# Approximate values from a learned model for real and hypothetical materials

## ZrAlCaO₄F (space group C2/c)
ML-r²SCAN results
bulk elastic modulus: 125 GPa

## Hf₃Y₂La₆Te₂O₂₄ (space group C2/m)
ML-r²SCAN results
modulus of elasticity in shear: 77 GPa

## alpha-AlKH₄, hydrogen vacancy (VH)
ML-HSE06 results
remark: further charges may be stable
acceptor level (0/-1) above E_v: 4.92 eV

## LiS₂ (space group P3̄m1)
ML-r²SCAN+rVV10 results
formation energy per atom: -0.59 eV per atom

## NbBa₂N₃ (space group C2/c)
ML-r²SCAN results
mean linear CTE at 300 K: 10.7 ppm/K

## Pd₂BaS₄ (space group P2₁/m), arsenic-on-sulfur substitution (AsS), in the growth environment that most promotes this defect
ML-r²SCAN with HSE06 band edges results
remark: further charges may be stable
midgap formation energy: 1.11 eV

## SnGd₂BaRb₂O₇ (space group Pnma), diffusion of interstitial oxygen, ion charge: -2, path: the easiest
ML-r²SCAN on a learned potential's paths results
migration energy ΔE_m: 0.98 eV

## junction between In₀.₆₂₅Ga₀.₃₇₅As and GaAs₀.₀₆₂₅Sb₀.₉₃₇₅ (substrate: InP(001))
ML-HSE06 + SOC results
remark: this method failed a lab check
barrier height for electrons going from In₀.₆₂₅Ga₀.₃₇₅As to GaAs₀.₀₆₂₅Sb₀.₉₃₇₅: 0.90 eV

## amorphous Ti47B28Ta25 oxide
ML-r²SCAN+rVV10 results
remark: a learned potential made the glass
Young modulus: 89 GPa

## SrCa2(O2)3 (space group C2/c)
ML-r²SCAN results
m_e*: 1.64 m₀

## ZrBa₆O₈ (space group Fm3̄m), neutral oxygen vacancy (VO), oxygen-rich environment
ML-r²SCAN results
defect formation energy: 6.25 eV

## amorphous Ti74Sb26 oxide
ML-r²SCAN+rVV10 results
remark: a learned potential made the glass
E_form: -2.83 eV per atom

## amorphous SiO2/HfO2 with an oxide layer of 50% Ba and 50% Te
ML-r²SCAN results
remark: a learned potential made the glass; this method failed a lab check; the HfO2 is largely crystalline
Vth change: -1.040 V

## TaInMg₂N₄ (001) surface (space group I4̄2m)
ML-r²SCAN+rVV10 results
IP: 4.32 eV

## a-La₀.₆Ba₀.₄O₁.₃/GaN interface
ML-r²SCAN with hybrid band edges results
remark: a learned potential made the glass; this method failed a lab check
conduction-band offset ΔE_c (La₀.₆Ba₀.₄O₁.₃ relative to GaN): 1.31 eV

## YZn₂AgS₄ (103) surface (space group I4̄)
ML-r²SCAN results
specific surface energy: 0.54 J/m^2

## Cr (110) bonded to Al₂SiO₅ (001)
ML-r²SCAN+rVV10 results
remark: this method failed a lab check
work of interfacial separation per unit area: 1.46 J/m^2

## TiSb₂/GaAs (100)
ML-r²SCAN results
specific interface energy γ_i: 0.86 J/m^2

## monolayer BiOBr on ZrSiTe
ML-r²SCAN+rVV10 with HSE06 band edges results
remark: this method failed a lab check
electron Schottky barrier: 0.04 eV

## amorphous Al62Si27Mg11 oxide
ML-HSE06 results
remark: a learned potential made the glass
estimated electronic gap counting tail states: 5.35 eV

## a-(Zn₀.₇₆Sr₀.₂₄)O
ML-r²SCAN results
remark: a learned potential made the glass
low-frequency dielectric constant: 12.4

## AlZn₂AgTe₄ (space group I4̄2m), arsenic-on-tellurium substitution (AsTe), in the growth environment that most promotes this defect
ML-r²SCAN+rVV10 with HSE06 band edges results
remark: further charges may be stable
midgap formation energy: 0.34 eV

## Pd₂GaZr₂Am₁₂O₂₈ (space group I4₁/a)
ML-HSE06 results
estimated energy gap: 0.46 eV

## Rb₂Ge₂Se₅ (space group P4̄3m)
ML-DD-RSH-CAM with spin-orbit coupling results
estimated energy gap: 3.57 eV